At the ML-r²SCAN+rVV10 with HSE06 band edges level, Br_Se in cesium tin selenide (CsSnSe3) (P-1, no. 2) (remark: further charges may be stable) shows a transition level above valence band (+1/0) of 1.45 eV.
At the ML-r²SCAN+U level, bismuth copper nickel oxide (BiCuNiO4) (Imma, no. 74) shows a shear modulus of 43.2 GPa.
At the ML-HSE level, In_Cd in CdAg2GeTe3Se (Cm, no. 8) (remark: further charges may be stable) shows a transition level above valence band (+1/0) of 0.63 eV.
According to ML-RPBE, the (110) face of zirconium tungsten carbide (Zr3W3C) (Fd-3m, no. 227) has an adsorption energy of H by RPBE of -1.06 eV.
At the ML-r²SCAN+rVV10 level, a film of TiGe2 (111) on hexagonal Si3N4 (0001) (remark: this method failed a lab check) shows a work of separation of 1.99 J/m².
According to ML-r²SCAN and HSE06, RbCa2IO6 (Pnnm) has an electronic permittivity of 2.95.
At the ML-r²SCAN level, cobalt palladium telluride (CoPd2Te4) (I-42m, no. 121) shows a bulk modulus of 52 GPa.
At the ML-r²SCAN+rVV10 with HSE06 band edges level, Pb on Tl's site in TlAc2PaS6 (R3) (remark: further charges may be stable) shows a transition level above valence band (0/-1) of 2.13 eV.
According to ML-r²SCAN, a film of LaB6 on AlGaN2 (0001) has an interface energy of 1.69 J/m².
At the ML-r²SCAN level, CsPO3NH3 (P2_1/c, no. 14) shows a hole mass of 18.0 m_e.
According to ML-HSE, copper vanadium oxide (CuVO2) (C2, no. 5) has an electronic permittivity of 7.10.
According to ML-HSE, aluminum vanadium platinum oxide (Al6VPtO12) (C2, no. 5) has an electronic permittivity of 3.91.
At the ML-r²SCAN level, Dy2SiO5 (P2_1/c, no. 14) shows a mean linear thermal expansion at 300 K of 6.6 ppm/K.
According to ML-r²SCAN, Al3In3SiS8 (P222, no. 16) has an electronic permittivity by r2SCAN of 7.07.
At the ML-r²SCAN level, neutral V_Zr in intermetallic ZrAuIn2 (P4/nmm, no. 129) (Zr-rich) shows a formation energy of 1.74 eV.
At the ML-r²SCAN+rVV10 level, amorphous 55Y2O3·45La2O3 (remark: a learned potential made the glass) shows a Young's modulus of 91 GPa.
According to ML-r²SCAN+rVV10, amorphous 64.4ZnO·13Ga2O3·22.6SnO2 (remark: a learned potential made the glass) has a formation energy of -1.72 eV/atom.
At the ML-r²SCAN+rVV10 level, a neutral Ag vacancy in La3AgSb2Te2 (I212121) (Ag-rich) shows a formation energy of 0.34 eV.
According to ML-r²SCAN+rVV10, Mg4Te3S (Pmn21) has a mean electron effective mass of 0.234 m_e.
At the ML model of a dielectric-dependent hybrid+SOC level, the β-(AlxIn1−x)2O3 (x = 0.75)–β-AlxIn1−xGaO3 (x = 0.5) heterointerface (substrate: β-Al0.75Ga1.25O3(−201)) (remark: this method failed a lab check) shows a hole barrier from the first layer into the second of -0.46 eV.
According to an ML model of a dielectric-dependent hybrid+SOC, the KTaxNb1−xO3 (x = 0.75)–Ba0.5Pb0.5Zr0.75Ti0.25O3 heterointerface (substrate: LaScO3(001)) (remark: this method failed a lab check) has a hole barrier from the first layer into the second of -0.58 eV.
According to ML-r²SCAN+rVV10, amorphous 47.7WO3·19.2Al2O3·13.2In2O3·19.9SiO2 (remark: a learned potential made the glass) has a Young's modulus of 62 GPa.
According to ML-r²SCAN, Sc2Rh3Y3 (Pmmm) has a bulk modulus of 92 GPa.
According to ML-r²SCAN, a (0001)-oriented Al2SeO6 surface (P-31m, no. 162) has a surface energy of 1.41 J/m2.